Estimates, from a fitted model

ML-estimated average volume per atom [Å^3]:
Er2Mo3H2Se2S17 is 21.8
N4O9Si6Sr3 [P3] is 13.06
DyN2V2 is 11.91
NaSmGeSe4 is 26.8
Ca2Gd3V2RuO12 is 12.29
BaCd2V2O8 is 14.05
Li5AgN2O4 is 10.50
Mn2LaZr3O9F is 12.74
ScS6Co12 is 12.89
Ce3TaBr3O6 is 17.54
Eu6Y4Hf6O27 is 13.57
K1.95Rb0.05Mg2C6S6N6O3 is 22.1
K2CdCl4 is 28.9
In2FeP3O12 is 12.53
Ta3Pt3Sb4 is 20.1
DyH4C6SeN2Cl3 is 15.46